Estimated by a model fitted to DFT

surrogate r2SCAN+rVV10 predicts that I4/mmm Bi2O2Te(101) on Fm-3m NaF(100) has an ideal work of separation of 0.31 J/m^2.
surrogate r2SCAN+rVV10 gives Sb(0001)/B-terminated AlB₂(0001) (aluminium diboride type) (remark: this method has passed no lab check, and failed one on pairs that react) an ideal work of separation of 0.51 J/m^2.
surrogate r2SCAN+rVV10 predicts that the trigonal Pr₂O₃(0001)/tetragonal La₂Pd₂O₅(100) interface has an ideal work of separation of 1.32 J/m^2.
surrogate r2SCAN+rVV10 predicts that the hexagonal Ta₂GaC(0001)/hexagonal Hf₅Ge₃(0001) interface has an ideal work of separation of 4.37 J/m^2.
surrogate r2SCAN+rVV10 predicts that the hexagonal Sm(0001)/hexagonal AlN(101̄0) interface (remark: this method failed a lab check: work of separation) has an ideal work of separation of 2.4 J/m^2.
surrogate r2SCAN+rVV10 gives the L12 Ni₃Si(110)/tetragonal TaP(103) interface an ideal work of separation of 3.97 J/m^2.
surrogate r2SCAN+rVV10 gives CuZn(110)/Si₃N₄(101̄0) (β-silicon nitride structure) (remark: this method failed its lab check) an ideal work of separation of 1.56 J/m^2.
surrogate r2SCAN+rVV10 gives P-3m1 Ti2O(0001) on P-3m1 Ba5Nb4O15(0001) (remark: this method failed a lab check: work of separation) an ideal work of separation of 2.28 J/m^2.
surrogate r2SCAN+rVV10 predicts that the hexagonal SrPd₅(101̄0)/orthorhombic PdGe(011) interface has an ideal work of separation of 3.08 J/m^2.
surrogate r2SCAN+rVV10 predicts that the MgCu2-type ScNi₂(100)/cubic LaH₂(111) interface has an ideal work of separation of 2.13 J/m^2.
surrogate r2SCAN+rVV10 predicts that P63/mmc Hf(0001) on Im-3m Mo(100) has an ideal work of separation of 4.96 J/m^2.
surrogate r2SCAN+rVV10 gives the B1 HoS(100)/monoclinic AlNbO₄(201̄) interface (remark: this method failed a lab check: work of separation) an ideal work of separation of 0.87 J/m^2.
surrogate r2SCAN+rVV10 gives Au(111)/B-terminated AlB₂(0001) (aluminium diboride type) (remark: this method has passed no lab check, and failed one on pairs that react) an ideal work of separation of 2.09 J/m^2.
surrogate r2SCAN+rVV10 gives the trigonal Sc₂C(0001)/orthorhombic CaZrO₃(001) interface (remark: this method failed a lab check: work of separation) an ideal work of separation of 2.1 J/m^2.
surrogate r2SCAN+rVV10 gives Pm-3m TmIn3(111) on R-3m RbLaO2(0001) (remark: this method failed a lab check: work of separation) an ideal work of separation of 0.33 J/m^2.
surrogate r2SCAN+rVV10 predicts that the orthorhombic BaPd(111)/orthorhombic ZrPtGe(001) interface has an ideal work of separation of 2.19 J/m^2.
surrogate r2SCAN+rVV10 predicts that the tetragonal CuInS₂(101)/trigonal SnSe₂(0001) interface has an ideal work of separation of 0.27 J/m^2.
surrogate r2SCAN+rVV10 predicts that Ir(001)/HfGeO₄(112) (scheelite type) (remark: this method failed a lab check: a work of adhesion's change between two substrates) has an ideal work of separation of 2.13 J/m^2.
surrogate r2SCAN+rVV10 gives the cubic SrPd₂(100)/anti-ThCr2Si2-type Gd₂BiO₂(001) interface an ideal work of separation of 2.48 J/m^2.
surrogate r2SCAN+rVV10 predicts that the WC-type ZrTe(101̄1)/cubic Fe(110) interface has an ideal work of separation of 2.95 J/m^2.
surrogate r2SCAN+rVV10 predicts that the rock-salt NbN(100)/cubic YN(100) interface (remark: this method failed a lab check: work of separation) has an ideal work of separation of 1.15 J/m^2.
surrogate r2SCAN+rVV10 gives P6222 TaGe2(10-10) on Fmmm Cs2P3(001) (remark: this method failed a lab check: work of separation) an ideal work of separation of 0.47 J/m^2.
surrogate r2SCAN+rVV10 predicts that the rhombohedral perovskite LaCuO₃(112̄0)/tetragonal SnO(001) interface (remark: this method failed a lab check: work of separation) has an ideal work of separation of 1.22 J/m^2.
surrogate r2SCAN+rVV10 gives the vacancy-ordered double perovskite Cs₂ZrCl₆(110)/cubic LuNiSb(110) interface an ideal work of separation of 0.82 J/m^2.
surrogate r2SCAN+rVV10 gives the trigonal Cs₂PtC₂(101̄0)/cubic SiGe(110) interface an ideal work of separation of 0.49 J/m^2.
surrogate r2SCAN+rVV10 gives Pm-3m LaZn(100) on P21212 Pd7Se4(010) an ideal work of separation of 3.39 J/m^2.
surrogate r2SCAN+rVV10 gives the hexagonal TaSi₂(101̄0)/tetragonal Sr₄As₂O(001) interface (remark: this method failed a lab check: work of separation) an ideal work of separation of 1.7 J/m^2.
surrogate r2SCAN+rVV10 gives the face-centered cubic Al(100)/tetragonal MoO₂(101) interface an ideal work of separation of 2.35 J/m^2.
surrogate r2SCAN+rVV10 predicts that Fd-3m Pd13Te3(100) on Im-3m Ta(100) has an ideal work of separation of 5.45 J/m^2.
surrogate r2SCAN+rVV10 predicts that the cubic LuRh₂(110)/hexagonal Ti₂GaC(0001) interface has an ideal work of separation of 4.65 J/m^2.
surrogate r2SCAN+rVV10 gives the face-centered cubic Rh(111)/tetragonal CuAu(101) interface an ideal work of separation of 3.46 J/m^2.
surrogate r2SCAN+rVV10 gives the orthorhombic Ag₂SO₄(011)/cubic CuBr(110) interface an ideal work of separation of 0.55 J/m^2.